Output of a DFT surrogate for real and hypothetical materials.

Q: What does ML-r2SCAN+rVV10 give for rhombohedral RbSmSe$_2$(10-14) with a tetragonal Nb$_3$Si(100) overlayer (remark: this method failed a lab check)?
A: The work of separation is 1.36 J/m².

Q: What does ML-r2SCAN meta-GGA give for MgNaSiF$_7$ (Imma, no. 74)?
A: The mean electron effective mass is 0.59 m_e.